compound, symmetry, theory, interband ε2 (2 eV)
orthorhombic BaCaSi₃Zn, Fmmm, ML-r2SCAN, 8
TaSnCl, P-6m2, ML-r2SCAN, 13
Ca4Al2Sc5, P2/m, ML-r2SCAN, 13
rhombohedral AgRh₄YZr₂, R3̄m, ML-r2SCAN, 15